{"formula": "P-6m2 TaN(10-10)/R-3m CuAlO2(01-12) Schottky contact", "xc": "ML-r²SCAN+rVV10 with HSE06 band edges", "remark": "this method failed a lab check", "n-type Schottky barrier [eV]": 2.35}
{"formula": "Cd3In2S6", "sg": "R3", "xc": "ML-r²SCAN and r²SCAN+rVV10", "high-frequency relative permittivity": 5.41}